# Values estimated by a neural network for materials that may not exist (not first-principles results)

With ML-r²SCAN+rVV10, we obtain for melt-quenched amorphous PbO-GeO₂-TeO₂-WO₃ (25 mol% GeO₂, 16 mol% TeO₂ and 8 mol% WO₃, balance PbO) (remark: a learned potential made the glass) a ΔE_form of -1.5 eV atom⁻¹.
With ML-r²SCAN+rVV10, we obtain for amorphous Sn35Ga35Si16Zn14 oxide (remark: a learned potential made the glass) a ΔE_form of -2.0 eV atom⁻¹.
Calculations on melt-quenched amorphous La₂O₃-SiO₂-TiO₂ (33.6 mol% SiO₂ and 6.4 mol% TiO₂, balance La₂O₃) with ML-r²SCAN+rVV10 (remark: a learned potential made the glass) yield a ΔE_form of -3.6 eV atom⁻¹.
Calculations on melt-quenched amorphous In₂O₃-ZnO-SnO₂-SrO (36.6 mol% ZnO, 14.1 mol% SnO₂ and 8.5 mol% SrO, balance In₂O₃) with ML-r²SCAN+rVV10 (remark: a learned potential made the glass) yield a ΔE_form of -1.8 eV atom⁻¹.
Calculations on melt-quenched amorphous MgO-Al₂O₃-Ta₂O₅ (25 mol% Al₂O₃ and 3.2 mol% Ta₂O₅, balance MgO) with ML-r²SCAN+rVV10 (remark: a learned potential made the glass) yield a ΔE_form of -3.1 eV atom⁻¹.
With ML-r²SCAN+rVV10, we obtain for melt-quenched amorphous Al₀.₄₉Si₀.₃₄Hf₀.₀₉Bi₀.₀₈OxNy (N/(N+O) = 0.46) (remark: a learned potential made the glass) a ΔE_form of -2.2 eV atom⁻¹.
With ML-r2SCAN meta-GGA, we obtain for a-W₀.₇₅Ni₀.₂₅ (remark: a learned potential made the glass) a ΔE_form of 0.3 eV atom⁻¹.
With ML-r2SCAN meta-GGA, we obtain for a-Co₈₈Cr₅La₇ (remark: a learned potential made the glass) a ΔE_form of 0.1 eV atom⁻¹.
With ML-r²SCAN+rVV10, we obtain for amorphous Zn89W11 oxide (remark: a learned potential made the glass) a ΔE_form of -1.7 eV atom⁻¹.
With ML-r²SCAN+rVV10, we obtain for amorphous Te85Pb15 oxide (remark: a learned potential made the glass) a ΔE_form of -1.1 eV atom⁻¹.
Calculations on melt-quenched amorphous Hf₀.₈₁Y₀.₁₆Sr₀.₀₃OxNy (N/(N+O) = 0.33) with ML-r²SCAN+rVV10 (remark: a learned potential made the glass) yield a ΔE_form of -3.1 eV atom⁻¹.
Calculations on amorphous In56Zn20Sn14As10 oxide with ML-r²SCAN+rVV10 (remark: a learned potential made the glass) yield a ΔE_form of -1.7 eV atom⁻¹.